- La3IrPt [C2/m], (101) surface: ML-BEEF-vdW, on RPBE's structures adsorption energy ΔE_H calculated with the BEEF-vdW functional -0.60 eV
- BLa<sub>2</sub>N<sub>3</sub> [C2/m], H<sub>i</sub>: ML-DFT-HSE06 (remark: further charges may be stable) (+/0) level relative to the valence band maximum 1.83 eV
- Cu2WTe2Se2 [Fmm2]: ML-DFT-r2SCAN high-frequency dielectric constant ε<sub>∞</sub> (r2SCAN) 8.7
- AlMg<sub>2</sub>Pt<sub>2</sub> [P3m1], (01-11) slab: ML-DFT-r2SCAN surface energy γ 1.29 J m-2
- Fe3Cu14Ni2Te11 [P4/mmm]: ML-r2SCAN+rVV10 direction-averaged coefficient of linear thermal expansion (CLTE) at 300 K 16.7 10⁻⁶/K
- PbSnSb2N6 [P21]: ML-DFT-r2SCAN estimated E<sub>gap</sub> 0.64 eV
- InLi<sub>2</sub>Se<sub>3</sub> [C2/c]: ML-DFT-r2SCAN average electron effective mass 0.64 m₀
- S<sub>4</sub>TaY [Cc], (010) slab, from the bulk band edges: ML-DFT-HSE06 ionization potential 6.93 eV